ML-r2SCAN gives ZrBaNb14 (space group Cmmm) an interband ε2 (1.25 eV) of 31.
ML-r²SCAN+rVV10 gives CuP2S4 (space group Cc) a density of 2.9 g/cm³.
ML-rev-vdW-DF2 predicts that SeAu3 (space group P21/m) has a density of 14 g/cm³.
ML-r²SCAN+U+rVV10 predicts that Gd7YHf4O20 (space group Cmcm) has a lead of parallel spins over the best other order of -2 meV per magnetic atom.
ML-r²SCAN+rVV10 with HSE06 band edges gives the TiAl3 (112) (I4/mmm)/SrCuAs (0001) (P63/mmc) interface (remark: this method failed a lab check) a hole barrier of -0.2 eV.
ML-r²SCAN+rVV10 gives ordered LaAs0.5Sb0.5 (space group R-3m) a states at Fermi level with spin-orbit coupling of 0.07 per eV per atom.
ML-HSE06 predicts that Al4VB7W4O24 (space group R-3) has a birefringence of 0.06.
ML-r2SCAN gives CaNbPt (space group P-62m) a lowest plasma frequency of 2.3 eV.
ML-r²SCAN+rVV10 gives LiBr (100) (Fm-3m) on an InGaAs2 (001) (P-4m2) [zincblende (100)] substrate a shortest distance across of 2.8 Å.
ML-HSE06 with spin–orbit coupling gives the In0.625Ga0.375As/Al0.3125Ga0.6875As heterojunction, (001) orientation, at the in-plane lattice constant of GaAs an estimated first layer's gap of 0.6 eV.
ML-r2SCAN gives Ni2Fe12As7 (space group P-6) a rms Fermi velocity of 1.7 ×10⁵ m/s.
ML-r²SCAN+rVV10 shifted to the HSE06 gap gives IrAsSe (space group Pmn21) a refractive index at 589 nm (along c) of 4.5.
ML-r2SCAN gives MnZn6InPd4 (space group P422) a density of 9 g/cm³.
ML-r²SCAN with spin–orbit coupling predicts that Si17H16O5 (space group P-1) has a valence spin splitting coefficient α of 0.000 eV Å.
ML-r2SCAN predicts that CoIr5As (space group P4/mmm) has a reflectance (450 nm) of 64 %.
ML-r2SCAN gives Cs2Se2S (space group Pmc21) a hole polaron mass of 6 m_e.